Surrogate-model predictions

[ML-r²SCAN+rVV10] Ti3B4(001) [Immm]/TaRu(111) [P4/mmm] interface: work of separation = 4.2 J/m²
[ML-r²SCAN+rVV10] Pt(110) [Fm-3m]/KPrS2(0001) [R-3m] interface (remark: this method failed a lab check: work of separation): work of separation = 0.7 J/m²
[ML-r²SCAN+rVV10] FePt(001) [P4/mmm]/Ni3C(11-23) [R-3c] interface: work of separation = 4.6 J/m²
[ML-r²SCAN+rVV10] Nb2B3(010) [Cmcm]/InNbO4(010) [P2/c] interface (remark: this method failed a lab check: work of separation): work of separation = 2.9 J/m²
[ML-r²SCAN+rVV10] Im-3m Mo(100) on P4/mbm Hf3Si2(100): work of separation = 4.8 J/m²
[ML-r²SCAN+rVV10] HgPo(100) [Fm-3m]/Te(10-10) [P3121] interface (remark: this method failed a lab check: work of separation): work of separation = 0.4 J/m²
[ML-r²SCAN+rVV10] V(110) [Im-3m]/RbLuSe2(10-14) [R-3m] interface (remark: this method failed a lab check: work of separation): work of separation = 1.4 J/m²
[ML-r²SCAN+rVV10] P6222 NbSi2(0001) on P63/mcm Sc5Si3(0001): work of separation = 3.1 J/m²
[ML-r²SCAN+rVV10] P4/mmm TaRu(101) on Fd-3m ZrW2(110): work of separation = 5.2 J/m²
[ML-r²SCAN+rVV10] Nb4O5(100) [P42/nmc]/NbIr(101) [P4/mmm] interface: work of separation = 4.1 J/m²
[ML-r²SCAN+rVV10] CaSb2O6(10-12) [P-31m]/HfO2(001) [P42/nmc] interface: work of separation = 1.6 J/m²
[ML-r²SCAN+rVV10] KErS2(0001) [R-3m]/Bi2O2S(021) [Pnnm] interface: work of separation = 0.6 J/m²
[ML-r²SCAN+rVV10] Fddd Sc2Se3(001) on Pbam Bi2Al4O9(010): work of separation = 0.4 J/m²
[ML-r²SCAN+rVV10] Fm-3m LaMg3(110) on Cmcm BaPd(010): work of separation = 1 J/m²
[ML-r²SCAN+rVV10] Fm-3m ScSe(100) on Pm-3m TlCl(100) (remark: this method failed a lab check: work of separation): work of separation = 0.3 J/m²
[ML-r²SCAN+rVV10] Nb(110) [Im-3m]/TlBiTe2(0001) [R-3m] interface (remark: this method failed a lab check: work of separation): work of separation = 1.8 J/m²